ML estimates for real and hypothetical materials (not first-principles results)

* Mg₂Sc₂O₅ in contact with 1L-MoTe₂: ML-r2SCAN with hybrid band edges (remark: a learned potential made the glass; this method failed a lab check) conduction band step from MoTe₂ to Mg₂Sc₂O₅ 2.64 eV
* BaTiO₃/PbTiO₃ heterostructure, (001) orientation, at the in-plane lattice constant of SrZr₀.₅Ti₀.₅O₃: an ML model of a dielectric-dependent hybrid+SOC (remark: this method failed a lab check) conduction band step from BaTiO₃ to PbTiO₃ 0.06 eV
* interface between RhSi and AlGaN₂ (0001̄): ML-r2SCAN with HSE06 band edges (remark: this method failed a lab check) n-type barrier height 1.53 eV
* interface between IrO₂ and 6H-SiC (0001̄): ML-r²SCAN interface energy per unit area -3.83 J m⁻²
* TbRbTe₄ (P4/nbm), (001) surface plane: ML-r²SCAN (remark: 4f levels left out) ionization energy 1.29 eV
* Mn (manganese metal) (I4̄3m), dilute-limit In incorporation: ML-r²SCAN heat of solution with respect to the pure elemental solute -0.15 eV
* Ti3In on amorphous Al2O3 with 7 O/nm² between them: ML-r²SCAN (remark: a learned potential made the glass) unrelaxed work of adhesion 2.26 J m⁻²
* Ga₃ZnTh₂ (Fmmm), (102) surface plane: ML-r2SCAN+rVV10 workfunction 3.86 eV